amorphous PTeS (atomic ratio P:Te:S = 9:54:37) was studied in ML-r2SCAN+rVV10 (remark: a learned potential made the glass), where its Young's modulus equals 17 GPa. Within ML-r2SCAN+rVV10 with HSE06 band edges, a Fd-3m MgAl2O4 (111)/R-3m TlErS2 (0001) heterostructure (remark: 4f levels left out) is found to have a valence offset (film less substrate) of -2.5 eV. Within ML-r2SCAN+D3, amorphous Sb23Te77 (remark: a learned potential made the glass) is found to have a formation energy of 0.0 eV/atom. Within ML-DFT-r2SCAN, In-doped Al at 400 K is found to have a free energy of segregation to grain boundaries of -0.5 eV. Within ML-HSE06+SOC, AlAs0.0625Sb0.9375/InAs0.3125P0.6875 on InP(001) (remark: this method failed a lab check) is found to have a hole barrier from the first layer into the second of 0.7 eV. orthorhombic GeKO5Ta (space group Pnna) (T/K = 300) was studied in ML-DFT-r2SCAN, where its isotopically pure lattice thermal conductivity equals 2.4 W/(m K). the SiGe (110)/Nb3Sb interface was studied in ML-DFT-r2SCAN, where its interface energy equals 0.7 J/m². Within ML-r2SCAN+rVV10, amorphous Ti–Al–La–O (23.3 at.% Ti, 7.1 at.% Al, 4.9 at.% La and 64.7 at.% O) (remark: a learned potential made the glass) is found to have a formation energy of -3.4 eV/atom. Within ML-r2SCAN+rVV10, the Pm-3m BaMoO3 (100)/I41/a HfGeO4 (001) interface (remark: this method failed a lab check) is found to have a work of separation of 1.7 J/m². orthorhombic B4Co23Ta7 (space group Ama2) was studied in ML-DFT-r2SCAN, where its predicted band gap equals 0.0 eV. Within ML-r2SCAN+rVV10, Pd (111) on top of Sc-terminated ScB2 (0001) (remark: this method failed a lab check) is found to have a work of separation of 5.0 J/m². The Pt_Cu–Cu_Pt double antisite in cubic Cu4MgPt (space group F-43m) (charge: 0) was studied in ML-DFT-r2SCAN, where its energy to exchange two nearby atoms equals 0.6 eV.